Surrogate-model predictions for possibly hypothetical materials.

According to ML-r2SCAN, amorphous B56Al38Mo6 oxide (remark: a learned potential made the glass) has an ε<sub>s</sub> of 5.61. At the ML-r2SCAN level, melt-quenched amorphous Hf<sub>0.69</sub>Nb<sub>0.24</sub>Bi<sub>0.07</sub>O<sub>2.085</sub> (remark: a learned potential made the glass) shows an ε<sub>s</sub> of 20.7. At the ML-r2SCAN level, melt-quenched amorphous In<sub>0.56</sub>Sn<sub>0.2</sub>Ga<sub>0.14</sub>Zn<sub>0.1</sub>O<sub>1.55</sub> (remark: a learned potential made the glass) shows an ε<sub>s</sub> of 15.2. According to ML-r2SCAN, amorphous Ga87Al13 oxide (remark: a learned potential made the glass) has an ε<sub>s</sub> of 10.9. At the ML-r2SCAN level, melt-quenched amorphous Si<sub>0.61</sub>B<sub>0.22</sub>Na<sub>0.1</sub>Ti<sub>0.07</sub>O<sub>1.74</sub> (remark: a learned potential made the glass) shows an ε<sub>s</sub> of 4.63. According to ML-r2SCAN, amorphous Al42Zr50O8 at 2.332 g/cm³ (remark: a learned potential made the glass) has an ε<sub>s</sub> of 16.4. According to ML-r2SCAN, melt-quenched amorphous Se<sub>53</sub>Te<sub>43</sub>Y<sub>4</sub> (remark: a learned potential made the glass) has an ε<sub>s</sub> of 23.3. According to ML-r2SCAN, melt-quenched amorphous Al<sub>0.47</sub>Lu<sub>0.31</sub>Ta<sub>0.22</sub>O<sub>1.72</sub> (remark: a learned potential made the glass) has an ε<sub>s</sub> of 12.8. At the ML-r2SCAN level, amorphous Ti44Hf45Al11 oxide (remark: a learned potential made the glass) shows an ε<sub>s</sub> of 21.5. According to ML-r2SCAN, amorphous Ge29As14Se57 (remark: a learned potential made the glass) has an ε<sub>s</sub> of 10.7. At the ML-r2SCAN level, melt-quenched amorphous Sn<sub>0.84</sub>In<sub>0.1</sub>Nb<sub>0.06</sub>O<sub>1.98</sub> (remark: a learned potential made the glass) shows an ε<sub>s</sub> of 15.2. At the ML-r2SCAN level, amorphous Sn78Ti16Ge6 oxide (remark: a learned potential made the glass) shows an ε<sub>s</sub> of 15.4. According to ML-r2SCAN, melt-quenched amorphous Ag<sub>79</sub>Bi<sub>8</sub>Te<sub>13</sub> (remark: a learned potential made the glass) has an ε<sub>s</sub> of 21.3. At the ML-r2SCAN level, melt-quenched amorphous Hf<sub>0.68</sub>Zr<sub>0.2</sub>Y<sub>0.12</sub>O<sub>1.94</sub> (remark: a learned potential made the glass) shows an ε<sub>s</sub> of 20.3. According to ML-r2SCAN, amorphous Ga69Ge27Co4 oxide (remark: a learned potential made the glass) has an ε<sub>s</sub> of 10.5. At the ML-r2SCAN level, amorphous Si54Y31Al15 oxide (remark: a learned potential made the glass) shows an ε<sub>s</sub> of 8.4. At the ML-r2SCAN level, melt-quenched amorphous Ge<sub>11</sub>S<sub>58</sub>Sb<sub>18</sub>Si<sub>13</sub> (remark: a learned potential made the glass) shows an ε<sub>s</sub> of 9.8. According to ML-r2SCAN, melt-quenched amorphous Y<sub>0.78</sub>In<sub>0.22</sub>O<sub>x</sub>N<sub>y</sub> (N/(N+O) = 0.37) (remark: a learned potential made the glass) has an ε<sub>s</sub> of 20.7. According to ML-r2SCAN, melt-quenched amorphous La<sub>26</sub>Sb<sub>9</sub>Se<sub>65</sub> (remark: a learned potential made the glass) has an ε<sub>s</sub> of 24.9. At the ML-r2SCAN level, melt-quenched amorphous Si<sub>0.88</sub>B<sub>0.06</sub>Sr<sub>0.06</sub>O<sub>x</sub>N<sub>y</sub> (N/(N+O) = 0.41) (remark: a learned potential made the glass) shows an ε<sub>s</sub> of 6.23. At the ML-r2SCAN level, amorphous B53Ti43Mo4 oxide (remark: a learned potential made the glass) shows an ε<sub>s</sub> of 11.4. According to ML-r2SCAN, melt-quenched amorphous Ge<sub>37</sub>La<sub>31</sub>P<sub>16</sub>Se<sub>16</sub> (remark: a learned potential made the glass) has an ε<sub>s</sub> of 24.0. At the ML-r2SCAN level, melt-quenched amorphous Ti<sub>0.7</sub>La<sub>0.24</sub>Ta<sub>0.06</sub>O<sub>1.91</sub> (remark: a learned potential made the glass) shows an ε<sub>s</sub> of 28.4. According to ML-r2SCAN, amorphous As50In31Ge19 oxide (remark: a learned potential made the glass) has an ε<sub>s</sub> of 10.3. According to ML-r2SCAN, amorphous Sb32Ge68 (remark: a learned potential made the glass) has an ε<sub>s</sub> of 28.4. At the ML-r2SCAN level, melt-quenched amorphous Si<sub>0.68</sub>Zr<sub>0.28</sub>B<sub>0.04</sub>O<sub>1.98</sub> (remark: a learned potential made the glass) shows an ε<sub>s</sub> of 6.55. At the ML-r2SCAN level, melt-quenched amorphous Bi<sub>0.35</sub>W<sub>0.34</sub>Al<sub>0.31</sub>O<sub>x</sub>N<sub>y</sub> (N/(N+O) = 0.17) (remark: a learned potential made the glass) shows an ε<sub>s</sub> of 15.1. At the ML-r2SCAN level, amorphous aluminum titanium oxide (Ti/(Al+Ti) = 0.34) (remark: a learned potential made the glass) shows an ε<sub>s</sub> of 14.1. According to ML-r2SCAN, melt-quenched amorphous Ta<sub>0.59</sub>Al<sub>0.3</sub>Ti<sub>0.11</sub>O<sub>2.145</sub> (remark: a learned potential made the glass) has an ε<sub>s</sub> of 15.1. According to ML-r2SCAN, melt-quenched amorphous Si–N (70 at.% Si and 30 at.% N, 2.821 g/cm3) (remark: a learned potential made the glass) has an ε<sub>s</sub> of 15.4. According to ML-r2SCAN, melt-quenched amorphous Zn<sub>0.51</sub>In<sub>0.35</sub>Hf<sub>0.14</sub>O<sub>1.315</sub> (remark: a learned potential made the glass) has an ε<sub>s</sub> of 15.7. According to ML-r2SCAN, melt-quenched amorphous B<sub>12</sub>C<sub>9</sub>O<sub>6</sub>Sb<sub>73</sub> (2.811 g/cm3) (remark: a learned potential made the glass) has an ε<sub>s</sub> of 24.6.